These calculated values have been blurred a little, so none is exact

We ran approximate HSE06 on the complex formed by a tin-on-gallium substitution and a beryllium-on-gallium substitution (Sn$_{\mathrm{Ga}}$–Be$_{\mathrm{Ga}}$) in beta-Ga$_2$O$_3$ and found that its transition level above valence band (+1/0) is 0.92 eV. When the complex formed by a native oxygen interstitial and a chlorine-on-oxygen substitution (O$_{\mathrm{i}}$–Cl$_{\mathrm{O}}$) in monoclinic ZrO$_2$ (P2$_1$/c, no. 14) is calculated with approximate HSE06 (remark: Cl_O–O_i(+5) has rearranged away from the named sites; the host may rearrange around Cl_O–O_i(+5); Cl_O–O_i(+5) may not be converged; Cl_O–O_i(+3) has rearranged away from the named sites), the transition level above valence band (+5/+3) is 0.64 eV. When the complex formed by a vacant hafnium site and a tungsten-on-hafnium substitution (Va$_{\mathrm{Hf}}$–W$_{\mathrm{Hf}}$) in ordered Hf$_{0.5}$Zr$_{0.5}$O$_2$ (Pc, no. 7) (alloy in an ordered configuration) is calculated with approximate HSE06 (remark: W_Hf–v_Hf(-4) may not be converged; W_Hf–v_Hf can rearrange into a lower defect; a level of W_Hf–v_Hf may be missing), the transition level above valence band (-3/-4) is 4.75 eV. When the complex formed by a vacant oxygen site and a vacant oxygen site (Va$_{\mathrm{O}}$–Va$_{\mathrm{O}}$) in HfSiO$_4$ (I4$_1$/amd, no. 141) is calculated with approximate HSE06, the transition level above valence band (+2/+1) is 3.21 eV. We ran approximate HSE06 on the complex formed by a vacant silicon site and a scandium-on-silicon substitution (Va$_{\mathrm{Si}}$–Sc$_{\mathrm{Si}}$) in 4H-SiC (P6$_3$mc, no. 186) (remark: Sc_Si–v_Si(-2) can rearrange into a lower defect; Sc_Si–v_Si(-3) can rearrange into a lower defect; Sc_Si–v_Si can rearrange into a lower defect) and found that its transition level above valence band (-2/-3) is 2.79 eV. When the complex formed by a magnesium-on-titanium substitution and a magnesium-on-titanium substitution (Mg$_{\mathrm{Ti}}$–Mg$_{\mathrm{Ti}}$) in anatase TiO$_2$ is calculated with approximate HSE06 (remark: the host may rearrange around Mg_Ti–Mg_Ti(-1)), the transition level above valence band (-1/-4) is 1.13 eV. We ran approximate HSE06 on the complex formed by an yttrium-on-hafnium substitution and an yttrium-on-hafnium substitution (Y$_{\mathrm{Hf}}$–Y$_{\mathrm{Hf}}$) in HfO$_2$ (Pca2$_1$, no. 29) (remark: the host may rearrange around Y_Hf–Y_Hf(+2); the host may rearrange around Y_Hf–Y_Hf(+1)) and found that its transition level above valence band (+2/+1) is 0.74 eV. When the complex formed by a selenium-on-sulfur substitution and a fluorine-on-sulfur substitution (Se$_{\mathrm{S}}$–F$_{\mathrm{S}}$) in 2H-MoS$_2$ is calculated with approximate HSE06 (remark: F_S–Se_S(0) has its parts in two layers), the transition level above valence band (+1/0) is 0.36 eV. We ran approximate HSE06 on a carbon-on-nitrogen substitution (C$_{\mathrm{N}}$) in AlN and found that its transition level above valence band (0/-1) is 1.77 eV. We ran approximate HSE06 on the complex formed by a vacant nitrogen site and oxygen on the nitrogen site (Va$_{\mathrm{N}}$–O$_{\mathrm{N}}$) in sinoite (Si$_2$N$_2$O) and found that its transition level above valence band (+2/0) is 1.84 eV. When In on Si's site next to Zn on Si's site in diamond cubic Si (Fd-3m) is calculated with approximate HSE06, the transition level above valence band (0/-1) is 0.58 eV. When the complex formed by a nitrogen-on-oxygen substitution and a nitrogen-on-oxygen substitution (N$_{\mathrm{O}}$–N$_{\mathrm{O}}$) in rutile GeO$_2$ is calculated with approximate HSE06 (remark: the host may rearrange around N_O–N_O(+4)), the transition level above valence band (+4/+3) is 1.24 eV.